{"compound": "NiGeSe₃", "space_group": "C2/m, #12", "method": "ML-r²SCAN+rVV10", "energy separation between the two lowest conduction bands [eV]": 0.2}
{"compound": "I4/mmm In(101) on P63/mmc ZrNi3(10-10)", "method": "ML-r²SCAN+rVV10", "work function difference (In minus ZrNi₃) [eV]": -0.7}
{"compound": "Mg₂Hf₂BiSb", "space_group": "I4mm, #107", "method": "ML-r²SCAN+rVV10", "atomization energy per atom [eV/atom]": 4.0}
{"compound": "InTi4Mg3", "space_group": "R-3m", "method": "ML-r²SCAN", "E [GPa]": 109}
{"compound": "CeGaRh₂S₆", "space_group": "P2₁/m, #11", "method": "ML-HSE", "predicted minimum direct band gap with spin-orbit coupling [eV]": 1.6}
{"compound": "ZnTaO₃F", "space_group": "P1̄, #2", "system": "N_O", "method": "ML-r²SCAN with HSE06 band edges", "remark": "further charges may be stable", "(0/−) CTL below the CBM [eV]": 3.8}
{"compound": "AuPtSn", "space_group": "C2", "method": "ML-r²SCAN+rVV10", "elastic tensor component C44 [GPa]": 30}
{"compound": "Au₂TaIn", "space_group": "P4/mmm, #123", "method": "ML-r²SCAN", "ρλ product along the best axis [×10⁻¹⁶ Ω m²]": 9}
{"compound": "Cs₅K₃Br₈", "space_group": "R3̄m, #166", "method": "ML-r²SCAN+rVV10", "formation energy E_f calculated with spin–orbit coupling (SOC) [eV/atom]": -2.0}
{"compound": "Os₇B₃", "space_group": "P6₃mc, #186", "method": "ML-r²SCAN", "width of the photon-energy range with hyperbolic dispersion [eV]": 0.00}
{"compound": "amorphous Sb52In26Nb22 oxide", "method": "ML-r²SCAN+rVV10", "remark": "a learned potential made the glass", "mean cation coordination number": 5.5}
{"compound": "AuCrO₂", "space_group": "R3̄m, #166", "system": "at a temperature of 300 K", "method": "ML-r²SCAN+U", "50% quantile of the κ_L-weighted phonon frequency distribution [cm-1]": 100}